Machine-learning estimates, not calculations

Calculations on a cobalt digermanide (111) (Cmce)/ZrCoBi(110) (F-43m) stack with surrogate r2SCAN+rVV10 (remark: this method failed a lab check: work of separation) yield a work of separation W_sep of 2.06 J m⁻².

With surrogate r2SCAN+rVV10, we obtain for a Ta2AlC(0001) (P63/mmc)/Hf5Si3(0001) (P63/mcm) stack a work of separation W_sep of 4.97 J m⁻².